1. Al31 Ga4 In2 N37 (#215), Al and In on each other's sites, charge: 0: ML-r2SCAN energy required to interchange two atoms on nearby lattice sites -0.4 eV
2. As1 In3 S3 (#160), sulfur on the indium site: ML-r²SCAN+rVV10 with HSE06 band edges (remark: further charges may be stable) charge-state transition level (0/+) referenced to the VBM 0.6 eV
3. LaHfNbO5 (P1): ML-r2SCAN (remark: without LO-TO splitting) highest optical phonon frequency at Γ 746 1/cm
4. MgLa/AlN(10-10) metal-semiconductor junction: ML-r2SCAN energy per unit interface area 1.3 J m⁻²
5. K3 Nb1 S3 Te1 (#167): ML-r²SCAN+rVV10 m<sub>h</sub>* 2.1 m_0
6. K6 Mn1 Se4 (#140): ML-r²SCAN+rVV10 (remark: without LO-TO splitting) highest optical phonon frequency at Γ 209 1/cm
7. ordered Mg<sub>0.2</sub>Cd<sub>0.8</sub>S (#82), zirconium substitutional on magnesium: ML-r²SCAN+rVV10 with HSE06 band edges (remark: further charges may be stable) charge-state transition level (-/0) referenced to the VBM 3.0 eV
8. B<sub>0.44</sub>Bi<sub>0.24</sub>Ca<sub>0.23</sub>Ba<sub>0.09</sub>O<sub>1.34</sub> glass: ML-r²SCAN+rVV10 (remark: a learned potential made the glass) mass density (ρ) 4.9 g/cm^3
9. C5 Ge2 Nb1 Ti4 W4 (#115): ML-r2SCAN unscreened plasma frequency 3.8 eV
10. C<sub>17</sub>H<sub>10</sub>ClN<sub>3</sub>O<sub>2</sub> (#2): ML-r²SCAN+rVV10 electron effective mass m* 7 m_0
11. Ag5 La1 S4 (#12), phosphorus substitutional on sulfur: ML-r²SCAN+rVV10 with HSE06 band edges (remark: further charges may be stable) charge-state transition level (0/+) referenced to the VBM 0.1 eV
12. Lu4 S4 Sn1 (#14): ML-r²SCAN+rVV10 ΔH<sub>f</sub> -2.0 eV per atom
13. O8 Sr6 Zr1 (#225), nitrogen substitutional on oxygen, at the allowed chemical potentials that minimize its formation energy: ML-r²SCAN with HSE06 band edges (remark: further charges may be stable) formation energy with the Fermi level at midgap 1.8 eV
14. Ga<sub>13</sub>Ge<sub>29</sub>Se<sub>40</sub>Te<sub>18</sub> glass: ML-HSE06 (remark: a learned potential made the glass) estimated E<sub>g</sub> excluding tail states 1.8 eV
15. La9 Sb5 Sc6 Se35 Sn5 (#8), at T = 300 K: ML-r²SCAN+rVV10 κ<sub>L</sub> (isotopically pure) 0.9 W/(m K)
16. La4Sm2Hf2SnTe4 (Pmm2): ML-r²SCAN+rVV10 unscreened plasma frequency 2.6 eV
17. Ga2 Mg1 Se1 (#225), (111) face: ML-r2SCAN γ<sub>surf</sub> 0.2 J m⁻²
18. Fm-3m Rb2Se(111) on Cmcm YBO3(100): ML-r²SCAN+rVV10 with HSE06 band edges valence-band edge of the film above that of the substrate 2.1 eV
19. Ca4 Co1 In1 (#216), (110) face: ML-r2SCAN γ<sub>surf</sub> 0.6 J m⁻²
20. La3 Sc1 (#221): ML-r2SCAN estimated bandgap energy 0.0 eV
21. gallium antimonide (GaSb) (#216), neutral antimony vacancy, Sb-rich: ML-r2SCAN formation energy 3.3 eV
22. Cs1 Hg5 I11 (#12), (201) face: ML-r2SCAN H adsorption energy (r2SCAN) 0.8 eV
23. cubic CdF<sub>2</sub>(110) deposited on rhombohedral Sb<sub>2</sub>Te<sub>3</sub>(0001): ML-r²SCAN+rVV10 (remark: this method failed a lab check) work per unit area to separate the interface into two free surfaces 0.4 J m⁻²
24. Pt3Hg2Ga (P6/mmm), (21-31) surface: ML-r2SCAN H adsorption energy (r2SCAN) -0.5 eV
25. ZnGa35N36 (P3m1), neutral N vacancy, N-rich: ML-r2SCAN formation energy 0.6 eV
26. Be5Au on SiGe(001): ML-r²SCAN with HSE06 band edges (remark: this method failed a lab check) Schottky barrier to the conduction band 0.8 eV
27. Mn2 U1 (#74), neutral manganese vacancy, Mn-rich: ML-r2SCAN formation energy 1.7 eV
28. In(101) on OsO2(101) (rutile structure): ML-r²SCAN+rVV10 (remark: this method failed a lab check) reversible work per unit area to separate the interface into two free surfaces 1.6 J m⁻²
29. P-3m1 Mg3Nb6O11(11-20) on R-3m YOF(0001): ML-r²SCAN+rVV10 with HSE06 band edges valence-band edge of the film above that of the substrate 4.2 eV
30. CoAl(110)/andalusite-type Al<sub>2</sub>SiO<sub>5</sub>(101): ML-r²SCAN+rVV10 with HSE06 band edges Schottky barrier to the conduction band 2.8 eV
31. Ag1 Na2 Nb3 O15 Ti3 (#1): ML-r2SCAN electron effective mass m* 1.6 m_0
32. B<sub>14</sub>Fe<sub>74</sub>Ge<sub>4</sub>Nb<sub>8</sub> glass: ML-r2SCAN (remark: a learned potential made the glass) mass density (ρ) 7.6 g/cm^3